Within ML-r²SCAN+rVV10 and r²SCAN, triclinic K₄ZnAs₂S₈ [#2] is found to have an electron Frohlich coupling of 3.57.
monoclinic ordered Ca₃ZnSi₂.₅Ge₂.₅S₁₄ [#12] was studied in ML-r2SCAN, where its electron Frohlich coupling equals 2.52.
Within ML-r2SCAN, triclinic C₁₃H₁₃ClN₄O₆ [#2] is found to have an electron Frohlich coupling of 6.0.
CaZn3Te4 [I-42m] was studied in ML-r²SCAN+rVV10 and r²SCAN, where its electron Frohlich coupling equals 0.48.
Within ML-r2SCAN, AcNbO4 [Cmc21] is found to have an electron Frohlich coupling of 4.5.
Within ML-r2SCAN, triclinic Sr₇Er₁₄SiO₃₀ [#2] is found to have an electron Frohlich coupling of 2.27.
monoclinic sodium cobalt vanadium oxide NaCo₂VO₆ [#7] was studied in ML-r2SCAN, where its electron Frohlich coupling equals 2.23.
triclinic Na₄PdAs₂S₈ [#2] was studied in ML-r²SCAN+rVV10 and r²SCAN, where its electron Frohlich coupling equals 2.90.
orthorhombic thulium gallium hafnium oxide Tm₃Ga₅HfO₁₄ [#39] was studied in ML-r2SCAN, where its electron Frohlich coupling equals 1.87.
Within ML-r²SCAN+rVV10 and r²SCAN, monoclinic ordered Bi₂Te₀.₇₅Se₂S₀.₂₅ [#5] is found to have an electron Frohlich coupling of 0.52.
Within ML-r2SCAN, monoclinic KBa₄Am₂In₂O₁₄ [#14] is found to have an electron Frohlich coupling of 5.8.
Within ML-r2SCAN, AgSnTaO4 [I-4] is found to have an electron Frohlich coupling of 3.41.
Within ML-r2SCAN, orthorhombic calcium thulium sulfide CaTm₂S₄ [#62] is found to have an electron Frohlich coupling of 1.58.
Within ML-r2SCAN, tetragonal barium bismuth oxide Ba₅Bi₂O₂ [#123] is found to have an electron Frohlich coupling of 1.13.
Within ML-r2SCAN, NaBa4(BO3)3 [Ama2] is found to have an electron Frohlich coupling of 3.55.
Within ML-r2SCAN, trigonal barium tungsten nitride Ba₃W₄N₁₁ [#157] is found to have an electron Frohlich coupling of 2.29.